Calculated results with some random noise added

Calculations on a boron substitutional complexed with a beryllium substitutional in cubic diamond (C) with approximate HSE06 yield a binding energy (positive if they attract) (B_C(-1) + Be_C(-1) → B_C–Be_C(-2)) of -0.9 eV.

With approximate HSE06, we obtain for a phosphorus substitutional complexed with an antimony substitutional in Si-I a binding energy (positive if they attract) (Fermi level at mid-gap) of -0.48 eV.

With approximate HSE06, we obtain for a calcium dopant on a hafnium site complexed with a titanium dopant on a hafnium site in monoclinic HfO2 (remark: the host may rearrange around Ca_Hf–Ti_Hf(0)) a transition level above valence band (0/-2) of 1.02 eV.

With approximate HSE06, we obtain for a lithium dopant on a gallium site complexed with a zinc dopant on a gallium site in β-Ga2O3 (space group C2/m) a binding energy (positive if they attract) (between neutral defects) of 1.13 eV.

Calculations on a nitrogen dopant on an oxygen site complexed with an yttrium dopant on a hafnium site in HfZrO4 (space group Pc) (ordered alloy) with approximate HSE06 (remark: N_O–Y_Hf(+1) is lower with its parts further apart) yield a transition level above valence band (+2/+1) of 1.59 eV.

Calculations on antimony interstitial migration in HfSiO4 (space group I41/amd) (zircon-type, +3 charge state) with approximate r²SCAN yield a migration barrier (along [0 0 1]) of 1.78 eV.

With approximate HSE06, we obtain for Al on Ga's site next to interstitial Ga in wurtzite GaN (space group P63mc) (remark: Al_Ga–Ga_i(+3) has rearranged away from the named sites) a binding energy (positive if they attract) (Fermi level at mid-gap) of 0.77 eV.

Calculations on a fluorine dopant on an oxygen site complexed with an yttrium vacancy in cubic Y2O3 (space group Ia-3) with approximate HSE06 (remark: at or just beyond a band edge in HSE06) yield a transition level below conduction band (-2/-4) of 0.02 eV.